Mg5(PO4)3Cl in P6_3/m by ML-DFT (r2SCAN) => valence-band separation E_v1 − E_v2 0.002 eV
CoBa2AtO6 in C2/m by ML-DFT (r2SCAN) => valence-band separation E_v1 − E_v2 0.473 eV
RbScO3 in R-3 by ML-DFT (r2SCAN) => valence-band separation E_v1 − E_v2 0.007 eV
AuIn5Se8 in C2 by ML-DFT (r2SCAN) => valence-band separation E_v1 − E_v2 0.010 eV
GdPaS4 in P4/mmm by ML-r2SCAN+rVV10 => valence-band separation E_v1 − E_v2 0.721 eV
SrSeO4 in I4_1/amd by ML-DFT (r2SCAN) => valence-band separation E_v1 − E_v2 0.003 eV
Mg3AsI2Br in Pm by ML-r2SCAN+rVV10 => valence-band separation E_v1 − E_v2 0.262 eV
Cd3Sb2P2Se6 in I222 by ML-r2SCAN+rVV10 => valence-band separation E_v1 − E_v2 0.149 eV
RaSrHf2O6 in I-42m by ML-DFT (r2SCAN) => valence-band separation E_v1 − E_v2 0.000 eV
Cs2Na14Pb3O14 in Immm by ML-DFT (r2SCAN) => valence-band separation E_v1 − E_v2 0.002 eV
K2LuWO4(PO4) in Ibca by ML-DFT (r2SCAN) => valence-band separation E_v1 − E_v2 0.001 eV
Ag2InSbO6 in P1 by ML-DFT (r2SCAN) => valence-band separation E_v1 − E_v2 0.192 eV